Approximate values from a learned model for materials that may not exist (not first-principles results).

formula & space group & system & theory & median mean free path of heat-carrying phonons [nm] \\
\hline
Hf3SnS8 & P2, No. 3 & T = 300 K & ML-DFT-r2SCAN & 81 \\
Ga2Al2SiO8 & P-1, No. 2 & T = 300 K & ML-DFT-r2SCAN & 92 \\
TiOH2 & C2221, No. 20 & T = 300 K & ML-r2SCAN+rVV10 & 47 \\
AgCuAlF6 & C2/c & at 300 K & ML-r2SCAN+U & 5.1 \\
Sr2SnVO6 & P1, No. 1 & T = 300 K & ML-r2SCAN+U & 17.0 \\
SrCdNiF6 & P-31c, No. 163 & T = 300 K & ML-r2SCAN+U & 21.1 \\
NpOBr4 & I4/m, No. 87 & T = 300 K & ML-r2SCAN+rVV10 & 7.5 \\
ordered Cs2K0.5Na0.5GaF6 & R-3m, No. 166 & T = 300 K & ML-DFT-r2SCAN & 12.6 \\
Al2Cu3N8F3 & I-42d, No. 122 & T = 300 K & ML-DFT-r2SCAN & 9.1 \\
Cs2CeF4Cl2 & C2/m, No. 12 & T = 300 K & ML-r2SCAN+rVV10 & 4.3 \\
MgIrTaO6 & P42nm, No. 102 & T = 300 K & ML-DFT-r2SCAN & 68 \\
BaMn2P2 & P2/m, No. 10 & T = 300 K & ML-r2SCAN+rVV10 & 40 \\
LuIn7O12 & I212121, No. 24 & T = 300 K & ML-DFT-r2SCAN & 143 \\
NaBa2AlS4 & P21/m & at 300 K & ML-r2SCAN+rVV10 & 9.4 \\
Ca5Ge2As6 & Pbam & at 300 K & ML-r2SCAN+rVV10 & 17.1 \\
Be2TiOF6 & P1, No. 1 & T = 300 K & ML-DFT-r2SCAN & 9.9 \\
Sr6LaMn(BO3)6 & Pm & at 300 K & ML-r2SCAN+U & 18.3 \\
SnSiO3 & Pna21, No. 33 & T = 300 K & ML-DFT-r2SCAN & 29.7 \\
Ac2Te2Se & Cc, No. 9 & T = 300 K & ML-r2SCAN+rVV10 & 17.7 \\
Cs2RbAl2Br9 & P63/mmc & at 300 K & ML-r2SCAN+U+rVV10 & 3.9 \\
LiY8Cu3P4O8 & P-3m1, No. 164 & T = 300 K & ML-DFT-r2SCAN & 19.7 \\
K2Li2GeO4 & P-1 & at 300 K & ML-DFT-r2SCAN & 13.8 \\
SrSnGeO5 & C2/c, No. 15 & T = 300 K & ML-DFT-r2SCAN & 13.7 \\
Ra2CuO3 & Immm & at 300 K & ML-DFT-r2SCAN & 31.7 \\
Ba2GeSe2S2 & Ama2 & at 300 K & ML-r2SCAN+rVV10 & 28.7 \\
PdAs2F9 & P321, No. 150 & T = 300 K & ML-DFT-r2SCAN & 6.3 \\
Ra6Ca9Sb8P12 & P21/m, No. 11 & T = 300 K & ML-r2SCAN+rVV10 & 26.4 \\
BiIrSe & Pmn21, No. 31 & T = 300 K & ML-r2SCAN+rVV10 & 93 \\
Ca3NiO4 & R-3, No. 148 & T = 300 K & ML-r2SCAN+U & 29.8 \\
Ca4Hf3SnO12 & P-1, No. 2 & T = 300 K & ML-DFT-r2SCAN & 44 \\
CuZn2WO6 & R3 & at 300 K & ML-DFT-r2SCAN & 18.1 \\
MgZrBr6 & P-31c & at 300 K & ML-r2SCAN+rVV10 & 16.1 \\